Predictions of a model fitted to DFT:

We ran ML-r2SCAN with HSE06 band edges on a missing Sb atom in Mg6Si2SnGe3Sb12 in Cm (remark: further charges may be stable) and found that its (+1/0) donor level above the valence band is 0.20 eV.
We ran ML-r2SCAN on Fr3UGe6Os2Au3 in Cmm2 and found that its E_form is -0.26 eV/atom.
When Ba4Mg8ZnAg2Bi10 in P4/mmm is calculated with ML-r2SCAN+rVV10, the bare plasma frequency ωpl is 3.26 eV.
We ran ML-r2SCAN on the La-Pd-Ga compound La2Pd6Ga in P-3m1 and found that its elastic shear modulus is 33.1 GPa.
We ran ML-r2SCAN on amorphous Fe45B35Zr20 (remark: a learned potential made the glass) and found that its ρ is 6.75 g/cm^3.
When a stannite Ag2ZnSnTe4(110) slab is calculated with ML-r2SCAN+rVV10, the γ_surf is 0.43 J/m^2.
We ran ML-r2SCAN+rVV10 on Ga0.58H0.42 glass (1.643 g/cc) (remark: a learned potential made the glass) and found that its formation energy E_f is 0.05 eV/atom.
When PdAlCl4 (palladium aluminum chloride) in P1 is calculated with ML-r2SCAN and r2SCAN+rVV10, the high-frequency dielectric constant ε∞ is 3.76.